Estimates for ideal, clean interfaces

Crystal & Method & Remark & Work of separation W$_{sep}$ [J/m²] \\
\hline
calcium selenide (100)/antimony selenide (101) stack & estimated r²SCAN+rVV10 & - & 0.35 \\
Ir$_4$Si$_5$ (001)/TaNi$_3$ (010) stack & estimated r²SCAN+rVV10 & - & 4.92 \\
palladium monotelluride (0001)/LuPd (110) stack & estimated r²SCAN+rVV10 & - & 2.66 \\
Im-3m Ta(111) on Fm-3m K2O(111) & estimated r²SCAN+rVV10 & this method failed a lab check: work of separation & 2.41 \\
R-3m CuCrO2(1-102) on P21/c SrBiO3(10-1) & estimated r²SCAN+rVV10 & - & 1.7 \\
vanadium (110)/silver aluminum telluride (103) stack & estimated r²SCAN+rVV10 & this method failed a lab check: work of separation & 2.37 \\
δ-NbN (100)/Bi$_3$Se$_4$ (0001) stack & estimated r²SCAN+rVV10 & - & 1.2 \\
Fm-3m Co2MnSi(111) on Fd-3m LaRh2(111) & estimated r²SCAN+rVV10 & - & 3.21 \\
AuSn$_4$ (010)/trinickel phosphide (110) stack & estimated r²SCAN+rVV10 & - & 1.78 \\
Fm-3m Ca(111) on P-31c Ti3O(0001) & estimated r²SCAN+rVV10 & - & 2.2 \\
rhombohedral gallium oxide (01-12)/tin tungstate (010) stack & estimated r²SCAN+rVV10 & - & 0.79 \\
P4/mcc NbTe4(100) on Pmn21 WTe2(001) & estimated r²SCAN+rVV10 & - & 0.3 \\
potassium tantalate (110)/lead sesquioxide (100) stack & estimated r²SCAN+rVV10 & - & 0.8 \\
hafnium nitride (100)/CuNbO$_3$ (021) stack & estimated r²SCAN+rVV10 & this method failed a lab check: work of separation & 2.07 \\
zinc (10-10)/Cu$_6$Sn$_5$ (110) stack & estimated r²SCAN+rVV10 & - & 1.74 \\
molybdenum digermanide (001)/rhombohedral germanium telluride (11-20) stack & estimated r²SCAN+rVV10 & this method failed a lab check: work of separation & 1.86 \\